Estimates, from a fitted model

For each compound: ML-estimated thermal conductivity [W/(m K)]; ML-estimated Debye θ [K]
K3Gd3Mo6C2O28: 2.06 306
Mg₂Ge₀.₉Si₀.₁: 4.26 489
Na₂SiSe₃: 0.94 198
SrGa₄Se₇: 0.70 226
CdGePb₂F₁₀: 0.69 242
CrGeTe2.1Se0.9: 1.57 207
Na2Cd(SiS3)2: 1.21 254
Zn₂.₈₈Fe₀.₀₇₂Co₀.₀₁₈Mn₀.₀₃Al₂Si₃O₁₂: 3.98 688
KGd(TeO₄)₂: 2.78 319
CaSbPt: 20.6 243
DyIn₂Rh: 19.1 225
Ba₃In₂P₄: 1.47 238
RuAs₃: 9.7 388
Ca₃Sn₂As₄: 2.17 270
BaLaF₅: 2.25 306
Rb₂MgTi₃O₈: 1.91 414
VNiAs: 3.53 359
ZrSnP: 20.8 359
Er1.8Gd0.2SO2: 4.87 374
CsBS₂: 1.42 148
Pb₀.₇₆Sn₀.₂₄S (#62): 0.58 193
Co₃HoLiNi₃Sn₄: 11.5 328
Al4Te3: 2.28 239
Sc0.24Al0.76P: 10.2 451
Ba2Ti7O16 (R-3): 1.85 523
K2PtTeO6: 3.25 314
NbMgBi: 5.5 205
Ca4.9Nd0.1Au3O12F: 2.06 337
BaSr2Bi2: 1.46 160
CdZrSe₃: 1.20 206
Eu₃TaO₇: 1.91 383
CuO₃Sn: 7.2 393